Machine-learning estimates, not calculations

ML-estimated HSE06 predicts that interstitial Ag, q = -1 in HfO2 (polar orthorhombic) has a migration barrier of 1.19 eV. estimated HSE06 predicts that substitutional titanium on the indium sublattice paired with a hydrogen interstitial in CuAu-I ordered InGaAs2 [P-4m2] (an ordered alloy) (remark: shallow levels aren't counted) has a thermodynamic charge transition level (+2/0) from the valence band of 0.47 eV. estimated HSE06 gives the 0 state of W_In + V_In complex in In2O3 (bixbyite) a migration barrier of 3.35 eV. surrogate HSE06 predicts that Ge migration by the interstitial mechanism in ZrO2 [P42/nmc] (tetragonal, charge -2) has a migration barrier of 1.25 eV. ML-HSE06 gives Te on C's site next to a vacancy of Si in 3C-SiC a binding energy of the pair in charge state +1 of 4.27 eV. estimated HSE06 gives one Y atom in place of a host Ga atom with the Be_Ga substitutional defect as its nearest neighbour in β-Ga2O3 a binding energy associated with Be_Ga(0) + Y_Ga(0) → Be_Ga–Y_Ga(0) of 0.31 eV. ML-predicted HSE06 gives a complex of interstitial Co and the Be interstitial at nearest-neighbour separation in fluorite CaF2 a binding energy (positive if they attract) (Be_i(0) + Co_i(-1) → Be_i–Co_i(-1)) of 0.44 eV. ML-predicted HSE06 predicts that Fe occupying one Si site and S at a site normally held by O side by side in α-quartz SiO2 (remark: shallow levels aren't counted) has a +1/0 charge-state transition energy above the VBM of 2.11 eV. ML-predicted HSE06 predicts that the H_i defect and the Li interstitial side by side in wurtzite BeO [P63mc] has a stabilization energy of the pair in H_i(-1) + Li_i(+1) → H_i–Li_i(0) of 1.38 eV. ML-HSE06 gives substitutional C on the O sublattice paired with a Li atom occupying an Al site in α-Al2O3 (remark: shallow levels aren't counted) a (+1/0) level measured from the valence band maximum of 3.27 eV. estimated HSE06 gives Ti at a Zr site next to a Cr_i interstitial in HfZrO4 [Pc] (an ordered alloy) (remark: shallow levels aren't counted) a charge transition level (0/-1) below the conduction band minimum of 1.51 eV. surrogate HSE06 gives Mo at a site normally held by W with the Cu_i defect as its nearest neighbour in bulk 2H-WSe2 (remark: shallow levels aren't counted) a transition level above valence band (+1/0) of 1.35 eV. estimated HSE06 predicts that a missing N atom beside C substituting for Al in wurtzite AlN has a binding energy for E_F pinned at the valence band's top of 0.65 eV. estimated r2SCAN gives Co(i)(+1) in BN (hexagonal) a migration enthalpy of 0.19 eV. ML-predicted HSE06 gives a single Al atom replacing Ga in the first coordination shell of interstitial Cl in wurtzite GaN a charge-neutral pair binding energy of 0.29 eV. ML-predicted HSE06 predicts that substitutional Ag on the Zn sublattice next to B in place of one Zn atom in zinc-blende ZnTe (remark: shallow levels aren't counted) has a ε(+1/0) referenced to the valence band edge of 0.03 eV. ML-predicted HSE06 predicts that interstitial Pd in charge state +3 in hexagonal La2O3 has a migration barrier of 1.58 eV. ML-HSE06 predicts that a nearest-neighbor pair of tin at a silicon site and oxygen on the silicon site in silicon (remark: shallow levels aren't counted) has a depth of the +2/+1 level below the CBM of 0.93 eV. surrogate HSE06 gives the Cu interstitial, q = 0 in bulk 2H-MoS2 a migration enthalpy of 0.54 eV. ML-HSE06 gives interstitial F beside N at a Ge site in diamond-cubic Ge [Fd-3m] (remark: shallow levels aren't counted) a ε(0/-2) − E_V of 0.75 eV. ML-estimated r2SCAN predicts that Cr_i(+2) in BAs [F-43m] (zinc-blende) has a migration barrier of 2.04 eV. ML-estimated HSE06 predicts that one Te atom in place of a host As atom and the K interstitial on neighbouring sites in zinc-blende AlAs has a E_B (neutral) of -0.11 eV. ML-estimated HSE06 predicts that Br at a site normally held by As and substitutional N on the As site on neighbouring sites in zinc-blende GaAs has a stabilization energy of the pair in Br_As(+2) + N_As(0) → Br_As–N_As(+2) of 0.11 eV. ML-estimated HSE06 gives the Cd_C–V_C complex carrying total charge +2 in C [Fd-3m] (diamond-cubic) a migration barrier of 8.64 eV.